Estimated by a model fitted to DFT

Q: What does ML-estimated HSE give for As on C's site next to interstitial Mn in C (space group Fd-3m)?
A: The binding energy (positive if they attract) (As_C(+1) + Mn_i(-1) → As_C–Mn_i(0)) is 2.38 eV.